# Neural-network predictions for possibly hypothetical materials (not simulated directly)

- Ti7NbN8 (Fm-3m), (100) surface: an ML model of the study of adsorption in HSE06+D4 (starting from r2SCAN's structures) HSE06-D4 adsorption energy of CO -1.0 eV
- Fe6ScSi6 (P6/mmm, #191), (10-10) facet: ML-DFT-r2SCAN O adsorption energy (r2SCAN) -1.6 eV
- Cu2Hf6N5Pt3Sc4 (I-4, #82), (1 0 2) facet: an ML model of the study of adsorption in HSE06 (starting from r2SCAN's structures) oxygen adsorption energy calculated with the HSE06 hybrid functional -2.7 eV
- AsPd3 (P63cm, #185), (10-10) facet: ML-RPBE DFT-RPBE CO adsorption energy -1.2 eV
- Se6Tl2V3 (P-6m2, #187), (10-10) facet: ML-RPBE DFT-RPBE OH adsorption energy -0.5 eV
- BIrMgRh2 (P4/mmm, #123), (2 1 1) facet: an ML model of the study of adsorption in HSE06+D4 (starting from r2SCAN's structures) adsorption energy of hydrogen from HSE06 with the D4 dispersion correction -1.1 eV
- Bi4CaS7 (Cm, #8), (2 0 -1) facet: an ML model of the study of adsorption in HSE06 (starting from r2SCAN's structures) energy of adsorption of CO from the Heyd–Scuseria–Ernzerhof (HSE06) functional -0.2 eV
- Ca6ZnSi2 (Immm), (107) surface: ML-DFT-r2SCAN O adsorption energy (r2SCAN) -3.0 eV